Machine-learning estimates, not calculations

According to ML-estimated r2SCAN+rVV10, I4/mcm Hf2Ge(101) on P21/c Pd7Se2(10-1) has a separation work of 4.01 J m-2. At the ML-estimated r2SCAN+rVV10 level, the Pr2O2S(0001) [P-3m1]/YAlO3(110) [Pnma] interface shows a separation work of 1.22 J m-2. At the ML-estimated r2SCAN+rVV10 level, the Nb3Sn(110) [Pm-3n]/Ca2PI(10-14) [R-3m] interface (remark: this method failed a lab check: work of separation) shows a separation work of 1.53 J m-2. According to ML-estimated r2SCAN+rVV10, the Fe(110) [Im-3m]/Nb3Au(111) [Pm-3n] interface has a separation work of 4.23 J m-2. At the ML-estimated r2SCAN+rVV10 level, the Nb3Te(110) [Pm-3n]/Gd3NbO7(100) [Cmcm] interface (remark: this method failed a lab check: work of separation) shows a separation work of 2.65 J m-2. At the ML-estimated r2SCAN+rVV10 level, the SrHfO3(010) [Pnma]/BaMoO4(001) [I4_1/a] interface shows a separation work of 1.47 J m-2. According to ML-estimated r2SCAN+rVV10, the TiC(100) [Fm-3m]/Ba3P4(110) [Fdd2] interface (remark: this method failed a lab check: work of separation) has a separation work of 0.97 J m-2. At the ML-estimated r2SCAN+rVV10 level, R-3c InF3(0001) on Pnma YAlO3(110) shows a separation work of 1.43 J m-2. At the ML-estimated r2SCAN+rVV10 level, NaCl(110) (rock salt type) covered by Ce(001) (remark: this method failed a lab check: a work of adhesion's change between two substrates) shows an ideal work of separation (W_sep) of 0.64 J m-2. At the ML-estimated r2SCAN+rVV10 level, Pm-3m SrMg(110) on Pm-3m CoAl(110) shows a separation work of 2.12 J m-2. At the ML-estimated r2SCAN+rVV10 level, P21/m V2O5(001) on Cmcm KCuO2(110) shows a separation work of 0.49 J m-2. At the ML-estimated r2SCAN+rVV10 level, Pca21 CoAsS(100) on P4/nmm WO3(001) shows a separation work of 0.84 J m-2. According to ML-estimated r2SCAN+rVV10, I-42d ZnCN2(110) on P2/c ZnWO4(010) has a separation work of 0.61 J m-2. According to ML-estimated r2SCAN+rVV10, MgAl2O4(001) (spinel type) covered by TiAl(101) (remark: this method failed a lab check: a work of adhesion's change between two substrates) has an ideal work of separation (W_sep) of 0.82 J m-2. At the ML-estimated r2SCAN+rVV10 level, the Zr3Si(110) [P4_2/n]/Ti3AlC2(0001) [P6_3/mmc] interface shows a separation work of 3.68 J m-2. At the ML-estimated r2SCAN+rVV10 level, Pm-3m ZrRu(110) on Fdd2 Ba3P4(010) (remark: this method failed a lab check: work of separation) shows a separation work of 2.09 J m-2. According to ML-estimated r2SCAN+rVV10, the Ni3Sn4(001) [C2/m]/Bi3Se4(0001) [R-3m] interface has a separation work of 1.18 J m-2. At the ML-estimated r2SCAN+rVV10 level, the Co2Si(101) [Pnma]/GaGeTe(0001) [R-3m] interface (remark: this method failed a lab check: work of separation) shows a separation work of 1.17 J m-2. According to ML-estimated r2SCAN+rVV10, P63/mmc Ti3AlC2(0001) on P63/mmc YSF(0001) (remark: this method failed a lab check: work of separation) has a separation work of 1.52 J m-2. At the ML-estimated r2SCAN+rVV10 level, the Nb2C(201) [Pnma]/Re(10-10) [P6_3/mmc] interface shows a separation work of 4.52 J m-2. At the ML-estimated r2SCAN+rVV10 level, the Ca3BiN(100) [Pm-3m]/Ba2ZnSb2(010) [Ibam] interface shows a separation work of 0.75 J m-2. At the ML-estimated r2SCAN+rVV10 level, the YPt3(110) [Pm-3m]/WSi2(110) [I4/mmm] interface shows a separation work of 4.6 J m-2. According to ML-estimated r2SCAN+rVV10, the VTc(110) [Pm-3m]/AgGaS2(101) [I-42d] interface (remark: this method failed a lab check: work of separation) has a separation work of 2.47 J m-2. According to ML-estimated r2SCAN+rVV10, the TaS3(10-2) [P2_1/m]/TiSe(10-10) [P6_3/mmc] interface has a separation work of 0.88 J m-2.